* amorphous Ge–As–Se (19 at.% Ge, 13 at.% As and 68 at.% Se): ML-HSE06 (remark: a learned potential made the glass) predicted gap without tail states 2.37 eV
* Mg3HgS4 [P-43m], Mn on Hg's site: an ML model of the study of a defect (r2SCAN, against HSE06's band edges, with one trapped carrier's self-interaction removed) (remark: further charges may be stable) defect's formation energy in mid-gap, under the growth that favours it 0.02 eV
* amorphous Sb8Se78Te14: ML-r2SCAN+rVV10 (remark: a learned potential made the glass) formation energy 0.06 eV/atom
* crystalline NiW on amorphous ZrO2: ML-r2SCAN (remark: a learned potential made the glass; this method failed a lab check) effective work function 4.06 eV
* Ge3Bi2S6O3 [Pnma], at 300 K: ML-r2SCAN isotopically pure lattice thermal conductivity 1.10 W/(m K)
* YC3N5 [Pbca]: ML-HSE06 electronic permittivity 3.77
* RbKCdCl4 [Pnma]: ML-r2SCAN electronic permittivity by r2SCAN 2.46
* Ge2SeS [Pmc2_1, orthorhombic], N_Se center, in the growth environment that most promotes this defect: ML-r2SCAN+rVV10 with HSE06 band edges (remark: further charges may be stable) formation energy with Fermi level in mid gap 1.70 eV
* TiV3Si2Mo14 [Imm2, orthorhombic]: ML-r2SCAN predicted band gap 0.00 eV
* 1L ZrS2/Ta2Se interface: ML-r2SCAN+rVV10 unrelaxed work of separation 0.43 J/m²
* amorphous Hf-Ta-Al-O-N (cation ratio Hf:Ta:Al = 59:23:18, N/(N+O) = 0.12): ML-r2SCAN+rVV10 (remark: a learned potential made the glass) formation energy -3.23 eV/atom
* I4_1/amd MoB (001)/Fd-3m Si (110), coincidence cell 2: ML-r2SCAN+rVV10 (remark: this method failed a lab check) work of separation 2.93 J/m²
* FePt on top of AlGaN2 (000-1): ML-r2SCAN interface energy 2.09 J/m²
* BaZnSnS4 [Fdd2, orthorhombic], K_Ba center: ML-r2SCAN+rVV10 with HSE06 band edges (remark: further charges may be stable) transition level above valence band (0/-1) 0.63 eV
* Mn5SnO8 [C2/m]: ML-r2SCAN+U bulk modulus 138 GPa
* V7Ir7W2 [R-3m]: ML-PBEsol bulk modulus 310 GPa